Machine-learning estimates, not calculations

ML-predicted r2SCAN+rVV10 run on hexagonal Ti2InN (0001) covered by antiperovskite Ti3AlC (100) finished: work of separation = 4.11 J m⁻²
ML-predicted r2SCAN+rVV10 run on monoclinic Te2O5 (10-1) covered by cubic SrCl2 (111) finished: work of separation = 0.46 J m⁻²
ML-predicted r2SCAN+rVV10 run on MgGa2O4 (001) with a Sn (100) overlayer (remark: this method failed a lab check: a work of adhesion's change between two substrates) finished: work of separation = 0.44 J m⁻²
ML-predicted r2SCAN+rVV10 run on Cu3Au-type NbIr3 (110) covered by cubic Fe (110) finished: work of separation = 5.32 J m⁻²